Neural-network predictions for known or invented materials (not calculations).

Calculations on C5H4LiNO3S in #2 with an ML model of a calculation of effective masses (r²SCAN on HSE06's structure, without spin-orbit coupling) yield an average effective mass of holes of 9.7 mₑ.
With ML-r²SCAN+rVV10, we obtain for the (100) surface of VReTe2O12 in P21 an E_surf of 0.78 J/m2.
With ML-r²SCAN+rVV10, we obtain for a two-layer Sb2CaSe6 slab (remark: this method failed a lab check) an interfacial work of separation of 0.286 J/m2.
With ML-r2SCAN, we obtain for Sr11Nb10O33 in #2 an incompressibility of 174 GPa.
With ML-r2SCAN, we obtain for CaMgP2 in #14 a formation enthalpy of -0.98 eV atom⁻¹.
With an ML model of a learned potential, we obtain for a-SiAlTaOxNy (Si:Al:Ta = 70:18:12, O:N = 90:10) a mass density (ρ) of 3.03 g/cc.
Calculations on bilayer In2Te5 (space group 15) with ML-r²SCAN+rVV10 (remark: this method failed a lab check) yield an interfacial work of separation of 0.283 J/m2.
Calculations on Mg2YNbO6 in P21/c with ML-r²SCANh yield an ε_s of 31.8.
With ML-r2SCAN, we obtain for IrHf on Al2O3, with 2 interfacial O atoms per nm² (remark: a learned potential made the glass) a work of adhesion W_ad for rigid separation of 3.42 J/m2.
With ML-r²SCAN with hybrid band edges, we obtain for a Tm0.5Ti0.5O1.07N0.46/GaAs stack (remark: a learned potential made the glass; this method failed a lab check; 4f levels left out) a CBO (Tm0.5Ti0.5O1.07N0.46 relative to GaAs) of 0.86 eV.
With ML-r²SCAN+rVV10, we obtain for O6H4Cl2As2Cd in #62 a valence-band hole effective mass of 5.0 mₑ.
With ML-r²SCAN+rVV10 with HSE06 band edges, we obtain for Im-3m Mo(110) on R-3m Sr3V2O8(0001) (remark: this method failed a lab check) an n-type Schottky barrier of 0.66 eV.
With ML-r2SCAN, we obtain for La2CuIn3 (20-21) in #191 an E_surf of 0.90 J/m2.
Calculations on Ru2HfGa (10-10) in #194 with ML-r2SCAN yield a workfunction of 4.35 eV.
With ML-HSE06, we obtain for TlPb2RhO6 in #12 a formation enthalpy of -0.76 eV atom⁻¹.
Calculations on Pb2TiS4 in #55 with ML-r²SCAN+rVV10 yield a formation enthalpy of -0.96 eV atom⁻¹.